Compound	Functional	Remark	CBO (barrier for electrons) [eV]
a-Y0.8Sr0.2O1.4/ML MoSe2 interface	ML-r²SCAN with hybrid band edges	a learned potential made the glass; this method failed a lab check	3.05